Calculated results with some random noise added

[approximate DFT-HSE06] zinc-blende GaAs in F-43m, Cu on Ga's site next to Zn on Ga's site: E_bind (Cu_Ga⁰ + Zn_Ga⁻¹ -> (Cu_Ga–Zn_Ga)⁻¹, energy released on pairing) = -0.51 eV
[approximate DFT-HSE06] monoclinic HfO2 in P2_1/c, complex formed by a N interstitial defect and a Ti dopant on a Hf site (remark: Ti_Hf–N_i can rearrange into a lower defect): ε(+3/+2) − Ev = 1.54 eV